# Output of a DFT surrogate for known or invented materials (not simulated directly)

Crystal; Space group; Functional; T_lum (film thickness 10 nm) [%]
SnUSe2; P63/mmc, no. 194; ML-r2SCAN; 46.6
LaTi2Nb2Sn4Pd23; P21/m, no. 11; ML-r2SCAN; 15.7
Ti2IrCu2; C2/m, no. 12; ML-r2SCAN; 20.7
LaScCo2Sn2C; P-6m2; ML-r2SCAN; 26.3
Ca16CuPt3Rh2; P-3m1; ML-r2SCAN; 47.4
Hf5TaSn3; P63/mcm, no. 193; ML-r2SCAN; 22.6
Ca4Ag3Si; R-3m, no. 166; ML-r2SCAN; 46.9
PdCr2Se4; P-1; ML-r²SCAN+rVV10; 40.3
YPdHf; Pnma, no. 62; ML-r2SCAN; 29.7
Sc2MgP2; P4/mbm, no. 127; ML-r2SCAN; 27.4
Ca2NiIrSn2; Ibam; ML-r2SCAN; 36.6
Y4InC2S; P-6m2, no. 187; ML-r²SCAN+rVV10; 44.1
Ru6Li5Al; Immm, no. 71; ML-r2SCAN; 23.2
SnBaO; P21/c, no. 14; ML-r2SCAN; 49.4
Ni2AuSc; Fm-3m, no. 225; ML-r2SCAN; 29.4
TaVMo2B4; Cm, no. 8; ML-r2SCAN; 23.9